Output of a DFT surrogate for materials that may not exist.

Ti$_5$SiSb$_3$ (P6$_3$/mcm) by ML-r2SCAN -> G 79 GPa
Hf-terminated HfB$_2$(0001) with a Ni(001) overlayer by ML-r²SCAN+rVV10 (remark: this method failed a lab check) -> ideal work of separation (W$_{sep}$) 5.51 J m⁻²
Pt$_2$Si(100) with a Ta(110) overlayer by ML-r²SCAN+rVV10 (remark: this method failed a lab check) -> ideal work of separation (W$_{sep}$) 4.44 J m⁻²
gold scandium selenide (AuScSe$_2$) (R-3m) by ML-HSE06 -> ion-clamped dielectric constant 7.06